Properties predicted by machine learning for known or invented materials

When a missing oxygen atom (V_O) in Ca4ZnO5 (C2/m) is calculated with ML-DD-RSH-CAM (remark: further charges may be stable), the transition level above valence band (+1/0) is 4.39 eV.
We ran ML-HSE06 on nitrogen replacing oxygen (N_O) in Sr6CaZr(BO3)6 (R-3) (remark: further charges may be stable) and found that its transition level above valence band (+1/0) is 0.78 eV.
We ran ML-r²SCAN with HSE06 band edges on a missing oxygen atom (V_O) in SnTeO4 (C2/c) (remark: further charges may be stable) and found that its transition level above valence band (+1/0) is 1.81 eV.
When antimony replacing oxygen (Sb_O) in CaAs2O6 (P-31m) is calculated with ML-r²SCAN with HSE06 band edges (remark: further charges may be stable), the transition level above valence band (+1/0) is 3.44 eV.
When antimony replacing tin (Sb_Sn) in Sn3N4 (tin nitride) (Fd-3m) is calculated with ML-r²SCAN with HSE06 band edges (remark: further charges may be stable), the transition level above valence band (+1/0) is 1.59 eV.
When a silicon-on-aluminum antisite defect (Si_Al) in MgAl2SiC4 (I-42m) is calculated with ML-r²SCAN with HSE06 band edges (remark: further charges may be stable), the transition level above valence band (+1/0) is 2.06 eV.
When a selenium-on-sulfur antisite defect (Se_S) in Ba2Cd3SeS4 (P1) is calculated with ML-r²SCAN with HSE06 band edges (remark: further charges may be stable), the transition level above valence band (+1/0) is 0.12 eV.
When indium replacing cadmium (In_Cd) in Cu2CdGeSe4 (copper cadmium germanium selenide) (I-42m) is calculated with ML-DD-RSH-CAM (remark: further charges may be stable), the transition level above valence band (+1/0) is 1.20 eV.
When antimony replacing germanium (Sb_Ge) in olivine-type Mg2GeS4 is calculated with ML-r²SCAN with HSE06 band edges (remark: further charges may be stable), the transition level above valence band (+1/0) is 2.08 eV.
When the selenium self-interstitial (Se_i) in BaIn2Se2 (R-3m) is calculated with ML-r²SCAN with HSE06 band edges (remark: further charges may be stable), the transition level above valence band (+1/0) is 0.01 eV.
When arsenic replacing oxygen (As_O) in C16H16O5S (P-1) is calculated with ML-DD-RSH-CAM (remark: further charges may be stable), the transition level above valence band (+1/0) is 1.67 eV.
We ran ML-HSE06 on vanadium replacing yttrium in Y3AlO6 (Cmc2_1) (remark: further charges may be stable) and found that its transition level above valence band (+1/0) is 2.42 eV.
We ran ML-r²SCAN+rVV10 with HSE06 band edges on fluorine replacing tellurium (F_Te) in NaInHfTeSe6 (C2) (remark: further charges may be stable) and found that its transition level above valence band (+1/0) is 0.51 eV.
We ran ML-r²SCAN with HSE06 band edges on fluorine replacing oxygen (F_O) in Sr3CuPtO6 (C2/c) (remark: further charges may be stable) and found that its transition level above valence band (+1/0) is 1.68 eV.
We ran ML-r²SCAN with HSE06 band edges on gold replacing niobium (Au_Nb) in double perovskite barium indium niobate (remark: further charges may be stable) and found that its transition level above valence band (+1/0) is 1.17 eV.
We ran ML-r²SCAN with HSE06 band edges on Li on Zn's site in CdZn3Se4 (P-43m) (remark: further charges may be stable) and found that its transition level above valence band (+1/0) is 0.01 eV.
We ran ML-r²SCAN with HSE06 band edges on O vacancy in LaP5O14 (P1) (remark: further charges may be stable) and found that its transition level above valence band (+1/0) is 2.33 eV.
We ran ML-HSE06 on interstitial H in AgZn2GaO4 (I-42m) (remark: further charges may be stable) and found that its transition level above valence band (+1/0) is 1.62 eV.
When zirconium replacing magnesium (Zr_Mg) in MgPuN2 (C2/m) is calculated with ML-DD-RSH-CAM (remark: further charges may be stable), the transition level above valence band (+1/0) is 1.68 eV.
We ran ML-HSE06 on iron replacing magnesium (Fe_Mg) in ordered MgSe0.2S0.8 (I4/mmm) (remark: further charges may be stable) and found that its transition level above valence band (+1/0) is 0.87 eV.
When interstitial O in InPO4 (P3121) is calculated with ML-DD-RSH-CAM (remark: further charges may be stable), the transition level above valence band (+1/0) is 3.11 eV.
When aluminum replacing magnesium (Al_Mg) in Gd2MgO4 (P2_1/m) is calculated with ML-r²SCAN with HSE06 band edges (remark: further charges may be stable), the transition level above valence band (+1/0) is 4.67 eV.
When fluorine replacing oxygen (F_O) in Hg2GeO4 (Fddd) is calculated with ML-r²SCAN+rVV10 with HSE06 band edges (remark: further charges may be stable), the transition level above valence band (+1/0) is 2.29 eV.
We ran ML-r²SCAN with HSE06 band edges on a missing nitrogen atom (V_N) in Al3O3N (R-3m) (remark: further charges may be stable) and found that its transition level above valence band (+1/0) is 5.29 eV.